Machine-learning estimates, not calculations

* β-Si3N4, nearest-neighbor pair of tin replacing a silicon atom and phosphorus replacing a nitrogen atom: ML-estimated HSE06 binding energy of the neutral pair 0.18 eV
* polar orthorhombic HfO2, molybdenum substituting for hafnium next to silicon on the hafnium site: surrogate HSE06 binding energy (attraction positive) for Mo_Hf(-1) + Si_Hf(-1) → Mo_Hf–Si_Hf(-2) 0.12 eV
* wurtzite AlN (P63mc), Al at an interstitial site adjacent to the Si_Al substitutional defect: estimated HSE06 fixed-charge binding energy for Si_Al(+1) + Al_i(+1) → Si_Al–Al_i(+2) 0.25 eV
* diamond cubic Si (Fd-3m), complex of barium replacing a silicon atom and tellurium at a silicon site: ML-HSE06 binding energy evaluated at the conduction band's bottom 1.78 eV
* 4H-SiC, Au_C-H_i pair: ML-HSE06 complex binding energy, Au_C(0) + H_i(-1) → Au_C–H_i(-1) 1.98 eV
* HfZrO4 (Pc), single Si atom replacing Hf and a single O atom replacing Zr side by side, an ordered alloy: ML-HSE06 charge-conserving binding energy for O_Zr(0) + Si_Hf(0) → O_Zr–Si_Hf(0) 0.97 eV
* wurtzite GaN, extra, interstitial N atom next to an O atom at an interstitial site: surrogate HSE06 association energy for N_i(0) + O_i(0) → N_i–O_i(0) 1.19 eV
* monoclinic ZrO2 (P21/c), C on Zr's site next to Cd on Zr's site: ML-predicted HSE06 binding energy of the complex formed via C_Zr(0) + Cd_Zr(-2) → C_Zr–Cd_Zr(-2) 0.7 eV
* zinc-blende InP, complex of an extra, interstitial Co atom and an extra, interstitial H atom: ML-HSE06 charge-conserving binding energy for Co_i(+1) + H_i(+1) → Co_i–H_i(+2) -0.1 eV
* alpha-Al2O3 (R-3c), first-neighbour pair formed by a single Ca atom replacing Al and substitutional Re on the Al site: ML-estimated HSE06 complex binding energy with E_F at the conduction band's bottom -0.55 eV
* InGaZnO4 (P2/m), first-neighbour pair formed by Sc on the Zn sublattice and a single Be atom replacing Ga, an ordered alloy: surrogate HSE06 charge-conserving binding energy for Be_Ga(0) + Sc_Zn(+1) → Be_Ga–Sc_Zn(+1) 0.12 eV